Estimated by a model fitted to DFT

{"compound": "alpha-Al2O3", "space_group": "R-3c", "system": "Ca on Al's site next to Li on Al's site", "method": "ML-HSE06", "pair binding energy (n-type limit, EF = Ec, > 0 is attractive) [eV]": -0.82}
{"compound": "monoclinic ZrO2", "system": "beryllium–fluorine defect pair (Be_i–F_i)", "method": "estimated HSE06", "pair binding energy (Be_i⁰ + F_i¹⁻ → (Be_i–F_i)¹⁻, > 0 is attractive) [eV]": 0.35}
{"compound": "alpha-quartz SiO2", "space_group": "P3221", "system": "arsenic–boron defect pair (As_Si–B_Si)", "method": "ML-HSE06", "pair binding energy (neutral pair from neutral constituents, > 0 is attractive) [eV]": 3.99}
{"compound": "beta-Ga2O3", "space_group": "C2/m", "system": "iron–silicon defect pair (Fe_Ga–Si_O)", "method": "estimated HSE06", "remark": "shallow levels aren't counted", "acceptor level (0/1-) below Ec [eV]": 0.81}
{"compound": "zinc blende BAs", "space_group": "F-43m", "system": "interstitial antimony diffusion, 3+ charge state", "method": "surrogate r²SCAN", "migration barrier [eV]": 2.69}
{"compound": "rutile GeO2", "space_group": "P42/mnm", "system": "tin–tin defect pair (Sn_Ge–Sn_Ge)", "method": "estimated HSE06", "pair binding energy (EF = Ev + Eg/2, > 0 is attractive) [eV]": -0.11}
{"compound": "monoclinic HfO2", "system": "lanthanum–nitrogen defect pair (La_Hf–N_i)", "method": "ML-estimated HSE06", "pair binding energy (neutral pair from neutral constituents, > 0 is attractive) [eV]": 2.55}
{"compound": "diamond-cubic Ge", "space_group": "Fd-3m", "system": "Si on Ge's site next to interstitial Fe", "method": "estimated HSE06", "pair binding energy (Si_Ge⁰ + Fe_i¹⁺ → (Si_Ge–Fe_i)¹⁺, > 0 is attractive) [eV]": 0.07}
{"compound": "Si2N2O", "space_group": "Cmc21", "system": "gallium–vacancy defect pair (Ga_Si–V_N)", "method": "ML-estimated HSE06", "pair binding energy (Ga_Si¹⁺ + V_N¹⁺ → (Ga_Si–V_N)²⁺, > 0 is attractive) [eV]": 3.03}
{"compound": "wurtzite AlN", "space_group": "P63mc", "system": "C on Al's site next to P on N's site", "method": "surrogate HSE06", "pair binding energy (C_Al¹⁺ + P_N²⁺ → (C_Al–P_N)³⁺, > 0 is attractive) [eV]": 1.88}
{"compound": "cubic GaAs", "system": "oxygen–lithium defect pair (O_As–Li_i)", "method": "surrogate HSE06", "pair binding energy (neutral pair from neutral constituents, > 0 is attractive) [eV]": 1.33}
{"compound": "C", "space_group": "Fd-3m", "system": "sulfur–sodium defect pair (S_C–Na_i)", "method": "ML-HSE06", "remark": "shallow levels aren't counted", "donor level (1+/0) above Ev [eV]": 3.59}